Estimated by a model fitted to DFT

With ML-r2SCAN+rVV10, we obtain for I41/amd Sn(100) on Fm-3m YSe(100) an interfacial work of separation of 1.33 J m-2. With ML-r2SCAN+rVV10, we obtain for Fm-3m TiC(100) on Fm-3m PbTe(100) (remark: this method failed a lab check: work of separation) an interfacial work of separation of 0.72 J m-2. Calculations on Bi(0001) on ZrO2(110) (polar orthorhombic hafnia structure) with ML-r2SCAN+rVV10 (remark: this method failed a lab check: a work of adhesion's change between two substrates) yield an interfacial work of separation of 0.48 J m-2. Calculations on P63/mmc Sr(10-11) on Fm-3m Pd(111) with ML-r2SCAN+rVV10 yield an interfacial work of separation of 2.91 J m-2. With ML-r2SCAN+rVV10, we obtain for cubic YB$_{12}$(110)/tetragonal Ba$_3$SiO$_5$(112) (remark: this method failed a lab check: work of separation) an interfacial work of separation of 1.33 J m-2. With ML-r2SCAN+rVV10, we obtain for Fm-3m Ac(110) on Pnma LaYO3(110) (remark: this method failed a lab check: work of separation) an interfacial work of separation of 1.28 J m-2. Calculations on Pm-3m RuAl(100) on Pmmn Cu3Al(100) with ML-r2SCAN+rVV10 yield an interfacial work of separation of 4.21 J m-2. Calculations on Li(110) on YAlO3(010) (orthorhombic perovskite structure) with ML-r2SCAN+rVV10 (remark: this method failed a lab check: a work of adhesion's change between two substrates) yield an interfacial work of separation of 2.96 J m-2.